# Approximate values from a learned model for materials that may not exist (not calculations)

crystal	theory	remark	result
AlSb/Zn0.875Mg0.125S0.3125Se0.6875 heterojunction, (110) orientation, at the in-plane lattice constant of AlSb	ML-HSE06 with spin–orbit coupling	this method failed a lab check	band offset VBM(AlSb) − VBM(Zn0.875Mg0.125S0.3125Se0.6875) 1.01 eV
AlxGa1−xAs (x = 0.6875)/InxAl1−xP (x = 0.0625) heterojunction, (001) orientation, at the in-plane lattice constant of Al0.5625Ga0.4375P	ML-HSE06 with spin–orbit coupling	this method failed a lab check	band offset VBM(Al0.6875Ga0.3125As) − VBM(In0.0625Al0.9375P) 0.84 eV
Ge/Si1−xGex (x = 0.84375) heterojunction, (001) orientation, at the in-plane lattice constant of Si0.375Ge0.625	ML-HSE06 with spin–orbit coupling	this method failed a lab check	band offset VBM(Ge) − VBM(Si0.15625Ge0.84375) 0.17 eV
In0.5625Al0.25Ga0.1875As/InxGa1−xSb (x = 0.4375) heterojunction, (110) orientation, at the in-plane lattice constant of GaAs	ML-HSE06 with spin–orbit coupling	this method failed a lab check	band offset VBM(In0.5625Al0.25Ga0.1875As) − VBM(In0.4375Ga0.5625Sb) -1.23 eV
Si1−xGex (x = 0.09375)/Si1−xGex (x = 0.28125) heterojunction, (001) orientation, at the in-plane lattice constant of Si0.5625Ge0.4375	ML-HSE06 with spin–orbit coupling	this method failed a lab check	band offset VBM(Si0.90625Ge0.09375) − VBM(Si0.71875Ge0.28125) -0.09 eV
AlAs/In0.6875Ga0.3125As0.1875Sb0.8125 on AlP(001)	ML-HSE06 with spin–orbit coupling	this method failed a lab check	band offset VBM(AlAs) − VBM(In0.6875Ga0.3125As0.1875Sb0.8125) -1.79 eV
GaAs1−xPx (x = 0.0625)/HgxZn1−xS (x = 0.5625) heterojunction, (001) orientation, at the in-plane lattice constant of GaAs	ML-HSE06 with spin–orbit coupling	this method failed a lab check	band offset VBM(GaAs0.9375P0.0625) − VBM(Hg0.5625Zn0.4375S) 0.88 eV
Si1−xGex (x = 0.25)/Si1−xSnx (x = 0.09375) heterojunction, (110) orientation, at the in-plane lattice constant of Si0.25Ge0.75	ML-HSE06 with spin–orbit coupling	this method failed a lab check	band offset VBM(Si0.75Ge0.25) − VBM(Si0.90625Sn0.09375) 0.00 eV
AlxGa1−xSb (x = 0.875)/InxGa1−xSb (x = 0.25) heterojunction, (001) orientation, at the in-plane lattice constant of GaSb	ML-HSE06 with spin–orbit coupling	this method failed a lab check	band offset VBM(Al0.875Ga0.125Sb) − VBM(In0.25Ga0.75Sb) -0.47 eV
AlAs1−xSbx (x = 0.5)/InxAl1−xAs (x = 0.1875) heterojunction, (001) orientation, at the in-plane lattice constant of InAs	ML-HSE06 with spin–orbit coupling	this method failed a lab check	band offset VBM(AlAs0.5Sb0.5) − VBM(In0.1875Al0.8125As) 0.19 eV
ZnxCd1−xSe (x = 0.3125)/HgxMg1−xSe (x = 0.3125) heterojunction, (001) orientation, at the in-plane lattice constant of GaSb	ML-HSE06 with spin–orbit coupling	this method failed a lab check	band offset VBM(Zn0.3125Cd0.6875Se) − VBM(Hg0.3125Mg0.6875Se) 0.26 eV
Al0.5Ga0.5Sb/InAs0.8125Sb0.1875 on Al0.125Ga0.875Sb(110)	ML-HSE06 with spin–orbit coupling	this method failed a lab check	band offset VBM(Al0.5Ga0.5Sb) − VBM(InAs0.8125Sb0.1875) 0.18 eV
ZnSe/Al0.875Ga0.125As0.8125P0.1875 heterojunction, (001) orientation, at the in-plane lattice constant of ZnSe	ML-HSE06 with spin–orbit coupling	this method failed a lab check	band offset VBM(ZnSe) − VBM(Al0.875Ga0.125As0.8125P0.1875) -0.44 eV
In0.75Al0.25As0.1875P0.8125/Al0.1875Ga0.8125As on GaP(001)	ML-HSE06 with spin–orbit coupling	this method failed a lab check	band offset VBM(In0.75Al0.25As0.1875P0.8125) − VBM(Al0.1875Ga0.8125As) -0.28 eV
Al0.5625Ga0.4375As/Ge on In0.6875Ga0.3125P(001)	ML-HSE06 with spin–orbit coupling	this method failed a lab check	band offset VBM(Al0.5625Ga0.4375As) − VBM(Ge) -0.90 eV
In0.5Ga0.5P/Al0.5625Ga0.4375As0.8125P0.1875 on GaAs(001)	ML-HSE06 with spin–orbit coupling	this method failed a lab check	band offset VBM(In0.5Ga0.5P) − VBM(Al0.5625Ga0.4375As0.8125P0.1875) -0.10 eV
CdTe/InxGa1−xSb (x = 0.75) heterojunction, (001) orientation, at the in-plane lattice constant of CdTe	ML-HSE06 with spin–orbit coupling	this method failed a lab check	band offset VBM(CdTe) − VBM(In0.75Ga0.25Sb) -0.71 eV
Si1−xGex (x = 0.96875)/Ge heterojunction, (001) orientation, at the in-plane lattice constant of Si0.25Ge0.75	ML-HSE06 with spin–orbit coupling	this method failed a lab check	band offset VBM(Si0.03125Ge0.96875) − VBM(Ge) -0.03 eV
In0.75Al0.25As0.5P0.5/MgSe1−xTex (x = 0.0625) heterojunction, (001) orientation, at the in-plane lattice constant of InP	ML-HSE06 with spin–orbit coupling	this method failed a lab check	band offset VBM(In0.75Al0.25As0.5P0.5) − VBM(MgSe0.9375Te0.0625) 1.18 eV
ZnxCd1−xSe (x = 0.4375)/Hg0.375Zn0.3125Cd0.3125S heterojunction, (001) orientation, at the in-plane lattice constant of In0.75Al0.25As	ML-HSE06 with spin–orbit coupling	this method failed a lab check	band offset VBM(Zn0.4375Cd0.5625Se) − VBM(Hg0.375Zn0.3125Cd0.3125S) 0.11 eV
Al0.125Ga0.875As0.5625Sb0.4375/In0.1875Al0.8125As0.5625Sb0.4375 heterojunction, (001) orientation, at the in-plane lattice constant of InP	ML-HSE06 with spin–orbit coupling	this method failed a lab check	band offset VBM(Al0.125Ga0.875As0.5625Sb0.4375) − VBM(In0.1875Al0.8125As0.5625Sb0.4375) 0.28 eV
InxGa1−xAs (x = 0.4375)/Cd0.375Mg0.625S0.125Se0.6875Te0.1875 heterojunction, (001) orientation, at the in-plane lattice constant of Zn0.375Cd0.625Se	ML-HSE06 with spin–orbit coupling	this method failed a lab check	band offset VBM(In0.4375Ga0.5625As) − VBM(Cd0.375Mg0.625S0.125Se0.6875Te0.1875) 1.00 eV
Si1−xGex (x = 0.8125)/GaP1−xSbx (x = 0.25) heterojunction, (001) orientation, at the in-plane lattice constant of Si0.75Ge0.25	ML-HSE06 with spin–orbit coupling	this method failed a lab check	band offset VBM(Si0.1875Ge0.8125) − VBM(GaP0.75Sb0.25) 0.31 eV
In0.875Al0.0625Ga0.0625Sb/InxGa1−xSb (x = 0.8125) heterojunction, (001) orientation, at the in-plane lattice constant of InP0.4375Sb0.5625	ML-HSE06 with spin–orbit coupling	this method failed a lab check	band offset VBM(In0.875Al0.0625Ga0.0625Sb) − VBM(In0.8125Ga0.1875Sb) -0.01 eV